Predictions of a model fitted to DFT for known or invented materials.

Formula  Symmetry  Method  Remark  Result
amorphous Ge41Si16Te43  -  ML-r2SCAN with HSE06's shift  a learned potential made the glass; this method failed a lab check  estimated Tauc-plot optical bandgap 0.56 eV
BaBiNbO6  P63mc  ML-r2SCANh  -  ε_inf 4.02
monoclinic Fr₂NaSr₃La₃Te₉  P2₁/m, monoclinic  ML-r2SCAN+rVV10  -  m_e* 0.56 m0
amorphous Mg50Al23Na13Si14 oxide  -  ML-r2SCAN with HSE06's shift  a learned potential made the glass; this method failed a lab check  estimated Tauc-plot optical bandgap 4.87 eV